Estimates, from a fitted model

# ML-estimated lattice constant a [Å]; ML-estimated incompressibility [gigapascals]; ML-estimated θ_D [K]
SmTe3Al7 [R-3c], 8.33, 51, 265
Ru0.77Pt0.23 [P63/mmc], 3.287, 300, 453
Ta7Rh3B8 [P6/mmm], 6.075, 300, 500
S0.76Sc0.24 [Fm-3m], 6.41, 49, 335
Na6Se2ClO8F [Fm-3m], 8.90, 38, 330
AgAsCr4S8 [F-43m], 9.98, 80, 318
Sr2ZnW0.8Te0.2O6 [I4/m], 5.575, 140, 361
Co3CuTe2 [P4/mmm], 3.706, 56, 237
LaRuSi2.87B0.13 [I4mm], 4.568, 120, 399
AlAu0.93N0.07 [F-43m], 6.82, 130, 239
CrCoTeO6 [P42/mnm], 4.628, 190, 546
LiSc4Ru2Cl13 [P63/mmc], 7.61, 24, 226
LiHg2BrO2 [P6222], 5.947, 49, 165
YMn3.24Zn14.67Ge0.1In3.99 [Fd-3m], 11.89, 80, 303
CrCo [P63/mmc], 2.971, 200, 530
Sr2YGe2 [I4/mmm], 5.884, 48, 270